Crystal; Symmetry; Case; Functional; Remark; Result
I-4 Zr3Te(110)/R-3m KInSe2(10-14) interface; -; -; ML-r2SCAN+rVV10; this method failed a lab check; work of separation 2.2 J/m²
ThNiIrGa2 intermetallic; P4/nmm, no. 129; (112) surface plane; ML-RPBE; -; adsorption energy of H by RPBE -0.6 eV
bismuth aluminum oxide (Bi2AlO5); C2/c, no. 15; -; ML-r2SCAN, quasi-harmonic to first order; -; mean linear thermal expansion at 300 K by r2SCAN 6 10⁻⁶/K
Ta2Sb3In; P-3m1, no. 164; -; ML-r²SCAN; -; bulk modulus 83 GPa
β-Al0.75In0.25GaO3/β-AlGaO3 on β-Al0.5Ga1.5O3(001); -; -; an ML model of a dielectric-dependent hybrid + spin-orbit coupling; this method failed a lab check; hole barrier from the first layer into the second 0.1 eV
AgMg(110)/diniobium carbide (01−11) interface; -; -; ML-r2SCAN+rVV10; this method failed a lab check; work of separation 2.4 J/m²
Ca2Al23Ni16Sn; Cmcm; -; ML-r²SCAN; -; energy of formation -0.6 eV per atom
bilayer CdBr2O6; -; -; ML-r2SCAN+rVV10; this method failed a lab check; work of separation 0.56 J/m²
Ti3N4; Cmcm; -; ML-HSE; -; estimated band gap 0.0 eV
1L-ZrSe2 on a bismuth(0001) electrode; -; -; ML-r2SCAN+rVV10 with HSE06 band edges; this method failed a lab check; electron barrier 0.2 eV
phosphorus in cobalt at 900 K; -; -; ML-r²SCAN; -; free energy of segregation to grain boundaries -0.8 eV
Sc3Ti7Ga4Pd5Au; P-4m2, no. 115; -; ML-r²SCAN; -; bulk modulus 134 GPa